In place of calculations or measurements, all entries below give a machine-learned model's estimate of what the named method would yield. Some random noise has been added.

The value we adopt for the ML-predicted r2SCAN segregation energy (best interface site versus semiconductor bulk, negative values favour pile-up) of an interstitial Zn atom at the interface of Ge(110) with an overlayer of YSi (remark: an idealized interface) is -1.91 eV.
The ML-predicted HSE06 number for the pair binding strength (energy by which the neutral pair lies below its separate neutral constituents) of Ti substituting for Si in the first coordination shell of the Pd_Si substitutional defect in Si is 1.6 eV.
For the C_i defect at the interface between Co and Si(001) (remark: an idealized interface), the interface segregation energy (referenced to the dopant inside the semiconductor, negative if the best interface site attracts it) at the ML-predicted r2SCAN level of theory is about -0.77 eV.
Within ML-predicted HSE06, the binding energy for S on the As sublattice adjacent to Mn on the B sublattice in BAs (F-43m) (remark: all defects neutral) comes to 1.3 eV.
Within ML-predicted r2SCAN, the best-site segregation energy (interface minus semiconductor interior) for an extra Li atom between lattice sites at the interface of EuSi2 on Si(001) (remark: an idealized interface) comes to -0.53 eV.
The ML-predicted r2SCAN+rVV10 number for the work of separation after relaxation of an overlayer of Pt(001) on O-ended delafossite-type PdCoO2(0001) with 1/3 ML of S at the buried interface (remark: this method has passed no lab check, and failed one on pairs that react) is 0.24 J/m2.
The binding energy (neutral pair relative to its separate neutral parts, positive if bound) obtained with ML-predicted HSE06 for a defect pair in SiGe with Be at a site normally held by Ge next to Pt at a site normally held by Si is about 0.5 eV.
The table lists the ML-predicted r2SCAN segregation energy (dopant energy at the best interface site minus that inside the semiconductor) for C at a site normally held by Si at the interface that Si(111) forms with ZrMo2 (remark: an idealized interface) as -0.6 eV.
Going by ML-predicted HSE06, the binding energy (separated minus paired, all defects neutral) for Au on the Y sublattice and one N atom in an interstitial position side by side in bixbyite Y2O3 should be 1.9 eV.
Checked the ML-predicted r2SCAN relaxed work of separation (impurity left on the energetically preferred surface) for the Zn(0001)/β-YF3-type YF3(010) interface after the addition of F at a dose of 7.2e14 cm^-2 (remark: not checked against measurements) and got 0.6 J/m2.
Entry for Al substituting for Ge at the boundary between Ge(111) and a film of ZrSi2 (remark: an idealized interface): ML-predicted r2SCAN interface segregation energy = -0.49 eV.
